# ML estimates for possibly hypothetical materials (not simulated directly)

ML-DFT (r2SCAN) run on Rb6Si10O23 (P-62m), (20-21) surface, from the bulk band edges finished: ionization potential = 6.01 eV
ML-r2SCAN+rVV10 run on ZnTa₂F₁₂ (P-1, triclinic), (001)-oriented surface, from the bulk band edges finished: ionization potential = 10.91 eV
ML-hybrid DFT (HSE06) run on Ce₂DyIn₃CuSO₈ (C2/c, monoclinic), (10-2)-oriented surface, from the bulk band edges (remark: 4f levels left out) finished: ionization potential = 4.64 eV
ML-DFT (r2SCAN) run on MgGaAlSnN₄ (P-42₁c, tetragonal), (210)-oriented surface, from the bulk band edges finished: ionization potential = 5.52 eV
ML-DFT (r2SCAN) run on YAlCO (R-3m, rhombohedral), (01-12)-oriented surface, from the bulk band edges finished: ionization potential = 3.25 eV
ML-DFT (r2SCAN) run on La3BO3N2 (Pnma), (100) surface, from the bulk band edges finished: ionization potential = 4.23 eV
ML-hybrid DFT (HSE06) run on Li3Sc2InTe6 (Cm), (11-1) surface, from the bulk band edges finished: ionization potential = 5.30 eV
ML-DFT (r2SCAN) run on Tl₂Ca₃O₆ (Pbam, orthorhombic), (010)-oriented surface, from the bulk band edges finished: ionization potential = 5.63 eV
ML-hybrid DFT (HSE06) run on bismuth sulphide (Pbcn, orthorhombic), (001)-oriented surface, from the bulk band edges finished: ionization potential = 6.20 eV
ML-hybrid DFT (HSE06) run on MgZnTeSe (R3m, rhombohedral), (11-20)-oriented surface, from the bulk band edges finished: ionization potential = 5.78 eV
ML-hybrid DFT (HSE06) run on YScAu2S4 (P31m), (0001) surface, from the bulk band edges finished: ionization potential = 6.05 eV
ML-DFT (r2SCAN) run on Ba₄SrS₅ (Immm, orthorhombic), (012)-oriented surface, from the bulk band edges finished: ionization potential = 4.65 eV
ML-hybrid DFT (HSE06) run on stannic selenide (I4₁md, tetragonal), (101)-oriented surface, from the bulk band edges finished: ionization potential = 6.18 eV
ML-hybrid DFT (HSE06) run on In₂CoTe₃Se (Cm, monoclinic), (101)-oriented surface, from the bulk band edges finished: ionization potential = 5.79 eV
ML-DFT (r2SCAN) run on Ca3Ge2B6O16 (P-1), (001) surface, from the bulk band edges finished: ionization potential = 7.32 eV
ML-hybrid DFT (HSE06) run on RbNbO₂F₂ (P2₁/c, monoclinic), (100)-oriented surface, from the bulk band edges finished: ionization potential = 5.70 eV
ML-r2SCAN+rVV10 run on Al₂SbAs (I-42d, tetragonal), (100)-oriented surface, from the bulk band edges finished: ionization potential = 5.40 eV
ML-hybrid DFT (HSE06) run on Rb₃NpS₂Cl₄ (C2/c, monoclinic), (001)-oriented surface, from the bulk band edges finished: ionization potential = 5.55 eV
ML-DFT (r2SCAN) run on Fr₄Li₃VP₂O₁₁ (P-1, triclinic), (232)-oriented surface, from the bulk band edges finished: ionization potential = 4.83 eV
ML-r2SCAN+rVV10 run on Sr₃SnTe₄ (I4/mmm, tetragonal), (100)-oriented surface, from the bulk band edges finished: ionization potential = 4.04 eV
ML-hybrid DFT (HSE06) run on Ca₂GdH₇ (P2₁/c, monoclinic), (100)-oriented surface, from the bulk band edges finished: ionization potential = 5.18 eV
ML-DFT (r2SCAN) run on RbSc₆(SbO₃)₂F (Pnma, orthorhombic), (010)-oriented surface, from the bulk band edges finished: ionization potential = 2.49 eV
ML-r2SCAN+rVV10 run on Ga₂SeN (Pmn2₁, orthorhombic), (010)-oriented surface, from the bulk band edges finished: ionization potential = 5.37 eV
ML-hybrid DFT (HSE06) run on Pb2NdAl3O8 (Pn-3m), (111) surface, from the bulk band edges (remark: 4f levels left out) finished: ionization potential = 6.43 eV